# Approximate values from a learned model (not first-principles results)

Within ML-HSE06 with spin-orbit coupling, CaPd3O4 (Pm-3n) is found to have a predicted band gap of 0.16 eV.

Within ML-r²SCAN with HSE06 band edges, Ta₂C on an AlP(001) substrate (remark: this method failed a lab check) is found to have an n-type Schottky barrier of 0.47 eV.

Within ML-GGA-PBEsol, Fe₉Ga₄Ni₄Ta₉Zr₂ (No. 44) is found to have an electron-phonon resistivity at 300 K of 137 micro-ohm cm.

amorphous S53Sb9Sn8Ge30 was studied in ML-r²SCAN+rVV10 (remark: a learned potential made the glass), where its density equals 3.87 g/cm3.

(MgO)₀.₆₇₈(Al₂O₃)₀.₁₁₁(SiO₂)₀.₂₁₁ glass was studied in ML-r²SCAN with HSE06's shift (remark: a learned potential made the glass; this method failed a lab check), where its predicted Tauc optical gap equals 5.07 eV.

The (110) facet of Cr₄Ge₂La₂Ni₇O₂₀ (No. 16) was studied in ML-r²SCAN+U, where its ionization potential (IP) equals 4.76 eV.

a-SiO₂ with a largely disordered CaSr overlayer was studied in ML-r²SCAN (remark: a learned potential made the glass; this method failed a lab check), where its eWF equals 2.87 eV.

Within ML-r²SCAN, a dilute Al solute in Cu (Fm-3m) is found to have a solution energy relative to the elemental solute of -0.76 eV.